Estimated by a model fitted to DFT

Task: estimate the ML-HSE06 result for the Nb-on-Al substitution with the S_O substitutional defect as its nearest neighbour in alpha-Al2O3 (remark: shallow levels aren't counted).
Answer: transition level above valence band (0/-1) 6.94 eV

Task: estimate the ML-HSE06 result for a Cr_i interstitial beside Ag substituting for Hf in monoclinic HfO2 (remark: shallow levels aren't counted).
Answer: transition level for -1/-2 relative to the VBM 3.68 eV

Task: estimate the surrogate HSE06 result for the 1NN complex of Pt occupying one Si site with the Mn_i defect in 4H-SiC (P63mc).
Answer: binding energy of the complex formed via Pt_Si(-3) + Mn_i(0) → Pt_Si–Mn_i(-3) 1.88 eV